These calculated values have been blurred a little, so none is exact

cubic In<sub>2</sub>O<sub>3</sub>, gallium substitutional on indium complexed with a nitrogen substitutional on oxygen
functional: approximate HSE06
E(0/-1) - E<sub>VBM</sub>: 1.75 eV